| formula | space group | theory | result |
|---|---|---|---|
| scandium nickel oxide (Sc2Ni2O5) | C2/c | ML-r2SCAN+U | elastic constant C66 75.1 GPa |
| RuIr2Ni2Fe4Zr3 | P4/mmm | ML-DFT-r2SCAN | absorptive part of the interband relative permittivity at 2 eV 27.8 |
| Sr4Al3Ir9 intermetallic | Cm | ML-DFT-r2SCAN | absorptive part of the interband relative permittivity at 2 eV 21.4 |
| Hf2AuPt2 intermetallic | P4/mbm | ML-DFT-r2SCAN | rms electron group velocity at E_F 4.90 ×10⁵ m/s |
| MgMn12 intermetallic | I-4m2 | ML-DFT-r2SCAN | unscreened Drude plasma frequency ħω_p 1.34 eV |
| GePd2Se4 (100) surface | Pbcn | ML-DFT-r2SCAN | tensile surface stress τ averaged over in-plane directions 0.12 N/m |
| TiNbMoMn intermetallic | F-43m | ML-DFT-r2SCAN | cohesive energy E_c including the spin-orbit interaction 4.99 eV/atom |
| nickel platinum germanide (NiPt3Ge4) | Pm | ML-DFT-r2SCAN | spin-orbit-corrected formation energy per atom -0.39 eV/atom |